| Formula | Symmetry | Theory | Direct absorption edge (α = 10 μm⁻¹) [eV] |
|---|---|---|---|
| K2SrThO4 (potassium strontium thorium oxide) | #10 | ML-r²SCAN shifted to the HSE06 gap | 5.98 |